| Crystal | Method | Remark | Tensile modulus [GPa] |
|---|---|---|---|
| amorphous Si70Mg25Cu5 oxynitride with 53% N | ML-r²SCAN+rVV10 | a learned potential made the glass | 159 |
| a-B–Ge–P–O (18.1 at.% B, 16.6 at.% Ge, 1.4 at.% P and 63.9 at.% O) | ML-r²SCAN+rVV10 | a learned potential made the glass | 35.3 |
| amorphous Zn12Sb70S18 | ML-r²SCAN+rVV10 | a learned potential made the glass | 33.7 |
| a-SiTeSe (atomic ratio Si:Te:Se = 4:26:70) | ML-r²SCAN+rVV10 | a learned potential made the glass | 14.2 |